Estimates for ideal, clean interfaces

surrogate r2SCAN+rVV10 gives Ir(111) on NaTaO3(001) (orthorhombic perovskite structure) (remark: this method failed a lab check: a work of adhesion's change between two substrates) a work of separation of 1.03 J/m2. surrogate r2SCAN+rVV10 predicts that lanthanum monosulfide (100)/Sr2Nb5O9 (001) has a work of separation of 2.14 J/m2. surrogate r2SCAN+rVV10 gives rubidium hexachlorotellurate (100)/potassium tetrachloropalladate(II) (001) a work of separation of 0.53 J/m2. surrogate r2SCAN+rVV10 gives divanadium carbide (111)/NaTlO2 (10-14) (remark: this method failed a lab check: work of separation) a work of separation of 3.31 J/m2. surrogate r2SCAN+rVV10 predicts that tungsten monoboride (001)/palladium silicide (10-10) has a work of separation of 3.48 J/m2. surrogate r2SCAN+rVV10 gives P43212 Y2Ge2O7(001) on Pnma BaBr2(100) a work of separation of 0.72 J/m2. surrogate r2SCAN+rVV10 predicts that Co2FeAl (111)/cubic zinc sulfide (110) (remark: this method failed a lab check: work of separation) has a work of separation of 1.79 J/m2. surrogate r2SCAN+rVV10 predicts that diyttrium carbide (0001)/bismuth iridate (111) has a work of separation of 5.17 J/m2. surrogate r2SCAN+rVV10 gives Mn3Ga (001)/gold (111) a work of separation of 3.27 J/m2. surrogate r2SCAN+rVV10 predicts that fluorite-structured lead fluoride (110) with a ruthenium (0001) overlayer (remark: this method failed a lab check: a work of adhesion's change between two substrates) has a work of separation of 0.93 J/m2. surrogate r2SCAN+rVV10 predicts that PrMg (111)/copper (111) has a work of separation of 2.25 J/m2. surrogate r2SCAN+rVV10 gives VNi3 (101)/yttrium disilicate (110) (remark: this method failed a lab check: work of separation) a work of separation of 1.94 J/m2. surrogate r2SCAN+rVV10 gives zinc fluoride (110)/copper germanium selenide (010) a work of separation of 0.31 J/m2. surrogate r2SCAN+rVV10 predicts that titanium disilicide (021) [Cmcm]/niobium-tin (110) has a work of separation of 4.31 J/m2. surrogate r2SCAN+rVV10 predicts that Ta2GaC (0001)/copper aluminum ditelluride (103) (remark: this method failed a lab check: work of separation) has a work of separation of 2.56 J/m2. surrogate r2SCAN+rVV10 predicts that hexagonal cobalt (10-10)/cobalt distannide (100) has a work of separation of 2.54 J/m2. surrogate r2SCAN+rVV10 gives SiC2N4 (100)/thallium iodide (001) a work of separation of 0.3 J/m2. surrogate r2SCAN+rVV10 gives sodium chloride (100)/germanium nitride (10-10) a work of separation of 0.81 J/m2. surrogate r2SCAN+rVV10 predicts that CuAu3 (111)/BaNb4O6 (001) has a work of separation of 1.22 J/m2. surrogate r2SCAN+rVV10 gives trinickel silicide (110)/barium orthostannate (001) (remark: this method failed a lab check: work of separation) a work of separation of 1.56 J/m2. surrogate r2SCAN+rVV10 gives Fm-3m Al(100) on P42/mnm MgSb2O6(001) (remark: this method failed a lab check: work of separation) a work of separation of 4.61 J/m2. surrogate r2SCAN+rVV10 gives VNi3 (101)/lanthanum fluoride selenide (10-10) (remark: this method failed a lab check: work of separation) a work of separation of 0.86 J/m2. surrogate r2SCAN+rVV10 gives niobium diarsenide (001)/potassium tetrachloropalladate(II) (111) (remark: this method failed a lab check: work of separation) a work of separation of 1.56 J/m2. surrogate r2SCAN+rVV10 gives potassium (100)/TiAlN2 (001) [rock salt (100)] a work of separation of 0.39 J/m2. surrogate r2SCAN+rVV10 gives tantalum dioxide (100)/LaMg (110) a work of separation of 1.68 J/m2. surrogate r2SCAN+rVV10 gives YCuS2 (001)/germanium (111) a work of separation of 0.9 J/m2. surrogate r2SCAN+rVV10 gives monoclinic molybdenum dioxide (10-1)/titanium disilicide (010) [Fddd] a work of separation of 2.17 J/m2. surrogate r2SCAN+rVV10 gives P63/mmc Cr2AlC(0001) on Pnma ScAlO3(110) (remark: this method failed a lab check: work of separation) a work of separation of 2.02 J/m2. surrogate r2SCAN+rVV10 gives RbDyO2 (0001)/rubidium hexachloroplatinate (111) a work of separation of 0.47 J/m2. surrogate r2SCAN+rVV10 predicts that P63mc CdBr2(0001) on I4/mcm KInTe2(110) has a work of separation of 0.19 J/m2. surrogate r2SCAN+rVV10 gives YRh2 (111)/ilmenite-type calcium stannate (01-12) (remark: this method failed a lab check: work of separation) a work of separation of 2.07 J/m2. surrogate r2SCAN+rVV10 predicts that sodium (100)/calcium oxide (100) (remark: this method failed a lab check: work of separation) has a work of separation of 0.28 J/m2.